Learned estimates of DFT results for possibly hypothetical materials (not calculations).

Zr (zirconium) (P6₃/mmc, #194), dilute-limit Al incorporation | ML-r²SCAN | enthalpy of solution from the pure element: -0.8 eV
Au (gold), dilute-limit Ge incorporation | ML-r²SCAN | enthalpy of solution from the pure element: 0.6 eV
Ca (calcium) (P6₃/mmc, #194), dilute-limit Mo incorporation | ML-r²SCAN | enthalpy of solution from the pure element: 1.8 eV
Mo (Pm-3n), dilute Ag solute | ML-r²SCAN | enthalpy of solution from the pure element: 1.6 eV
Ag (silver), dilute-limit Hf incorporation | ML-r²SCAN | enthalpy of solution from the pure element: 0.5 eV
Al (aluminum), dilute-limit Y incorporation | ML-r²SCAN | enthalpy of solution from the pure element: -0.7 eV
Co (cobalt) (Fm-3m, #225), dilute-limit Ga incorporation | ML-r²SCAN | enthalpy of solution from the pure element: -0.5 eV